Values estimated by a neural network for materials that may not exist.

[ML-r2SCAN with HSE06 band edges] Rh₃Se₈/InAlP₂(110) (remark: this method failed a lab check): electron barrier = 1.20 eV
[ML-r²SCAN] Ru₃Nb gate electrode on a-HfO₂ (remark: a learned potential made the glass; this method failed a lab check): effective work function = 4.17 eV
[ML-r2SCAN+rVV10 with HSE06 band edges] α-Ge₃N₄(10-10) on a cubic TiNiSn(110) substrate: valence offset (film less substrate) = -1.48 eV
[ML-r2SCAN, without spin-orbit coupling, over all directions] Li₂FeO₄ (P2₁): mean electron effective mass = 6.5 m_e
[ML-PBEsol] La2BCr (C2/m), (401) surface: surface energy = 0.78 J/m2
[ML-r2SCAN+rVV10 with HSE06 band edges] rhombohedral SrCN₂(01-12) on a cubic AlP(110) substrate: valence offset (film less substrate) = -1.94 eV
[ML-r²SCAN] La3Sb3N (C2/m), neutral N vacancy, N-rich: formation energy = 1.94 eV
[ML-r²SCAN] GaF₃ (Cmcm), T = 300 K: isotopically pure lattice thermal conductivity = 6.7 W/(m K)